# Predictions of a model fitted to DFT for known or invented materials

With ML-r2SCAN, we obtain for the (10-11) surface of Ba3CaO4 in R-3c (from the bulk band edges) an E_vac − E_VBM of 3.09 eV.

With ML-HSE06, we obtain for the (1 0 0) face of Ac2Zr2O7 in Fd-3m (from the bulk band edges) an E_vac − E_VBM of 5.43 eV.

Calculations on the (1 1 0) face of SrTh2Mg4NiO10 in Pbcn (from the bulk band edges) with ML-HSE06 yield an E_vac − E_VBM of 5.44 eV.

With ML-HSE06, we obtain for the (110) surface of C12H9FN2O in Cc (from the bulk band edges) an E_vac − E_VBM of 6.17 eV.

Calculations on the (0 0 1) face of C2H8Cl2CuN4 in C2/c (from the bulk band edges) with ML-r²SCAN+rVV10 yield an E_vac − E_VBM of 6.09 eV.

With ML-r2SCAN, we obtain for the (001) surface of Ca4GaNbO8 in P21/c (from the bulk band edges) an E_vac − E_VBM of 5.39 eV.

Calculations on the (0 0 1) face of Cs3SnPSe7 in P-1 (from the bulk band edges) with ML-r²SCAN+rVV10 yield an E_vac − E_VBM of 4.67 eV.

Calculations on the (2 0 -1) face of AgMgGaS3 in Cm (from the bulk band edges) with ML-r²SCAN+rVV10 yield an E_vac − E_VBM of 5.73 eV.

Calculations on the (101) surface of Y2Mo3O12 in P-421m (from the bulk band edges) with ML-HSE06 yield an E_vac − E_VBM of 8.60 eV.

With ML-r2SCAN, we obtain for the (100) surface of Ba2InWO6 in P-1 (from the bulk band edges) an E_vac − E_VBM of 3.52 eV.

Calculations on the (1 0 0) face of Be3SnO5 in P4/nmm (from the bulk band edges) with ML-HSE06 yield an E_vac − E_VBM of 7.78 eV.

Calculations on the (1 0 0) face of Hf3O3N2 in Cmcm (from the bulk band edges) with ML-HSE06 yield an E_vac − E_VBM of 6.00 eV.

With ML-r2SCAN, we obtain for the (1 1 1) face of mercuric molybdate in C2/c (from the bulk band edges) an E_vac − E_VBM of 7.66 eV.

With ML-HSE06, we obtain for the (11-20) surface of GdAlO3 in R-3c (from the bulk band edges) an E_vac − E_VBM of 7.87 eV.

With ML-HSE06, we obtain for the (0 1 0) face of GaSiAsO5 in P21/c (from the bulk band edges) an E_vac − E_VBM of 8.48 eV.

With ML-HSE06, we obtain for the (0 1 0) face of BaMnFeF7 in P21/c (from the bulk band edges) an E_vac − E_VBM of 7.20 eV.

Calculations on the (10-14) surface of K4HgP2 in R-3m (from the bulk band edges) with ML-r²SCAN+rVV10 yield an E_vac − E_VBM of 2.62 eV.

With ML-r2SCAN, we obtain for the (001) surface of Cs6Be3Bi3P14 in Pbca (from the bulk band edges) an E_vac − E_VBM of 2.82 eV.

Calculations on the (011) surface of SrAu2F8 in P21/c (from the bulk band edges) with ML-HSE06 yield an E_vac − E_VBM of 10.36 eV.

With ML-HSE06, we obtain for the (1 0 1) face of cadmium oxyorthosilicate in P4/nmm (from the bulk band edges) an E_vac − E_VBM of 7.04 eV.

Calculations on the (101) surface of Sc2(SeO4)3 in P21/c (from the bulk band edges) with ML-r2SCAN yield an E_vac − E_VBM of 8.73 eV.

With ML-r2SCAN, we obtain for the (0 1 0) face of indium digermanate in C2/m (from the bulk band edges) an E_vac − E_VBM of 7.63 eV.

With ML-HSE06, we obtain for the (1 0 -3) face of C6H5BKN3 in P-1 (from the bulk band edges) an E_vac − E_VBM of 6.83 eV.

With ML-r2SCAN, we obtain for the (0 1 0) face of lanthanum orthotantalate in C2/c (from the bulk band edges) an E_vac − E_VBM of 7.24 eV.

With ML-HSE06, we obtain for the (2 1 3) face of CaY2S2F4 in I4/mmm (from the bulk band edges) an E_vac − E_VBM of 5.89 eV.

Calculations on the (1 1 0) face of LaNaW2O8 in C2/m (from the bulk band edges) with ML-r2SCAN yield an E_vac − E_VBM of 7.03 eV.

With ML-r2SCAN, we obtain for the (111) surface of Li5YO4 in P2/m (from the bulk band edges) an E_vac − E_VBM of 4.59 eV.

With ML-r²SCAN+rVV10, we obtain for the (011) surface of HfCl4 in P2/c (from the bulk band edges) an E_vac − E_VBM of 8.33 eV.

Calculations on the (110) surface of MnHfSe3 in Ama2 (from the bulk band edges) with ML-r²SCAN+rVV10 yield an E_vac − E_VBM of 5.70 eV.

Calculations on the (0 0 1) face of Sr2Ca2Be3(SO4)F12 in P-4 (from the bulk band edges) with ML-r²SCAN+rVV10 yield an E_vac − E_VBM of 8.24 eV.

Calculations on the (0 1 0) face of Al2SnS4 in Cccm (from the bulk band edges) with ML-HSE06 yield an E_vac − E_VBM of 5.73 eV.

Calculations on the (1 0 1) face of Cs2Cd3S4 in I4/mmm (from the bulk band edges) with ML-r²SCAN+rVV10 yield an E_vac − E_VBM of 4.93 eV.